Properties predicted by machine learning for possibly hypothetical materials (not simulated directly):

When a S-on-Te antisite (S_Te) in Cu₂BeSiTeS₃ (Cm) (in the growth limit that most favours this defect) is calculated with ML-r2SCAN with HSE06 band edges (remark: further charges may be stable), the defect formation energy at the valence band maximum (q = 0) is -0.02 eV. When Nd on Ca's site in CaGa2O4 (Pna21) (in the growth that favours it most) is calculated with ML-r2SCAN with HSE06 band edges (remark: further charges may be stable), the defect formation energy at the valence band maximum (q = 0) is 1.21 eV. When a substitutional Mg impurity at the Al site (Mg_Al) in AgHg₂AlTe₄ (I4̄2m) (in the growth limit that most favours this defect) is calculated with ML-r2SCAN+rVV10 with HSE06 band edges (remark: further charges may be stable), the defect formation energy at the valence band maximum (q = 0) is 0.87 eV. When an interstitial H atom (Hᵢ) in RaMgF₄ (Cmc2₁) (in the growth limit that most favours this defect) is calculated with ML-r2SCAN with HSE06 band edges (remark: further charges may be stable), the defect formation energy at the valence band maximum (q = 0) is 3.43 eV. When a substitutional Pm impurity at the Sr site (Pm_Sr) in SrMgP₃O₂N₅ (P2₁/c) (in the growth limit that most favours this defect) is calculated with ML-r2SCAN with HSE06 band edges (remark: further charges may be stable), the defect formation energy at the valence band maximum (q = 0) is 2.30 eV. We ran ML-r2SCAN with HSE06 band edges on a substitutional Fe impurity at the Cu site (Fe_Cu) in Cu₂HgSiCs₂S₂ (C2) (in the growth limit that most favours this defect) (remark: further charges may be stable) and found that its defect formation energy at the valence band maximum (q = 0) is 1.34 eV. We ran ML-r2SCAN with HSE06 band edges on S on O's site in Li3Zn2SbO6 (C2/m) (in the growth that favours it most) (remark: further charges may be stable) and found that its defect formation energy at the valence band maximum (q = 0) is 1.83 eV. We ran ML-r2SCAN with HSE06 band edges on a substitutional Br impurity at the S site (Br_S) in NiSc₂S₄ (Imma) (in the growth limit that most favours this defect) (remark: further charges may be stable) and found that its defect formation energy at the valence band maximum (q = 0) is 1.03 eV.